Surrogate-model predictions

polar orthorhombic HfO2, single W atom replacing Hf with Be substituting for Hf as its nearest neighbour by ML-predicted HSE06 (remark: shallow levels aren't counted) → transition level above valence band (-6/-8) 5.99 eV
3C-SiC [F-43m], Al_Si-Mg_C pair by estimated HSE06 (remark: shallow levels aren't counted) → transition level for 0/-1 relative to the VBM 1.52 eV
InGaAs2, interstitial Al atom, q = +1, ordered zinc-blende by ML-predicted HSE06 → energy barrier for diffusion (excluding formation) 0.94 eV
β-Si3N4, Li on Si's site next to Zn on Si's site by ML-HSE06 (remark: shallow levels aren't counted) → thermodynamic charge transition level (+1/0) from the valence band 0.26 eV